# Machine-learning estimates for materials that may not exist

When GdO2H2Br (#11) is calculated with ML-r2SCAN+rVV10, the hole effective mass mh* is 1.44 m₀.
When amorphous As23Sb12Se65 is calculated with an ML model of a learned potential, the ρ is 4.56 g/cm3.
When Ag2SbAsO4 (#160) is calculated with ML-r²SCAN, the formation enthalpy is -0.87 eV atom⁻¹.
We ran ML-r2SCAN+rVV10 on the fcc Pd (100)/rhombohedral MgCN2 (01-12) interface (remark: this method failed a lab check) and found that its interfacial work of separation is 0.93 J/m2.
We ran ML-r2SCAN, quasi-harmonic to first order on Sr2CaCo6O12 (P21) and found that its average linear CTE at 300 K (r2SCAN) is 8.4 ppm/°C.
When CuAu (101) on a MoO3 (100) substrate is calculated with ML-r2SCAN+rVV10 (remark: this method failed a lab check), the interfacial work of separation is 0.66 J/m2.
When substitutional magnesium on the gallium site in gallium sesquitelluride (#9) is calculated with ML-r2SCAN+rVV10 with HSE06 band edges (remark: further charges may be stable), the transition level ε(0/-1) measured from the VBM is 0.06 eV.
We ran ML-HSE06 on the (105) LiNaKPS4 surface (#82) (from the bulk band edges) and found that its valence band maximum below the vacuum level is 5.70 eV.
We ran ML-r2SCAN+rVV10 on amorphous Hf0.9B0.1O1.95 (remark: a learned potential made the glass) and found that its formation energy E_f is -3.63 eV atom⁻¹.
We ran ML-r²SCAN on the (10-10) surface of V4CP3 (P63/mmc) and found that its surface energy σ is 2.02 J/m2.
We ran ML-HSE06+SOC on the GaSb/In0.125Ga0.875As0.3125Sb0.6875 heterojunction, pseudomorphic on InP(001) (remark: this method failed a lab check) and found that its valence band lineup (first layer measured from the second layer) is 0.21 eV.
We ran ML-r2SCAN+rVV10 on Ge2TeO5 (P21/c) and found that its formation enthalpy is -1.45 eV atom⁻¹.
We ran ML-r2SCAN+rVV10 on CrTe2O7 (#15) and found that its estimated energy gap is 1.41 eV.
We ran ML-r2SCAN+rVV10 on In3Cr21Tl14SbS16 (#139) and found that its formation enthalpy is -0.51 eV atom⁻¹.
When a crystalline NbAlN2 gate electrode on a-HfO2 is calculated with ML-r²SCAN (remark: a learned potential made the glass; this method failed a lab check), the eWF is 3.92 eV.
When GePdTe3 (#160) is calculated with ML-r2SCAN, from the Fermi surface, the mean intraband plasma frequency is 3.95 eV.
We ran ML-r2SCAN+rVV10 on amorphous As42Ge36Te22 (remark: a learned potential made the glass) and found that its elastic modulus is 35.7 GPa.
When a nitrogen-site vacancy in magnesium dithiocyanate (#15) is calculated with ML-HSE06 (remark: further charges may be stable), the transition level ε(+1/0) measured from the VBM is 1.92 eV.
We ran ML-DD-RSH-CAM on an oxygen-site vacancy in WLi4O5 (#2) (remark: further charges may be stable) and found that its transition level ε(+1/0) measured from the VBM is 5.45 eV.
We ran ML-r2SCAN+rVV10 with HSE06 band edges on the orthorhombic Nb2C (100)/orthorhombic YF3 (010) interface (remark: this method failed a lab check) and found that its Schottky barrier Φn is 2.68 eV.
We ran ML-r2SCAN+rVV10 on Ni (111) on a PtSi (111) substrate (remark: this method failed a lab check) and found that its interfacial work of separation is 3.47 J/m2.
When the (110) VHfO4 surface (#109) (from the bulk band edges) is calculated with ML-r2SCAN+U, the valence band maximum below the vacuum level is 6.39 eV.
We ran ML-HSE06 on the (010) surface of HgMoO4 (C2/c) (from the bulk band edges) and found that its valence band maximum below the vacuum level is 8.21 eV.
When amorphous Mo55W33Se12 oxide is calculated with ML-r2SCAN+rVV10 (remark: a learned potential made the glass), the ρ is 4.86 g/cm3.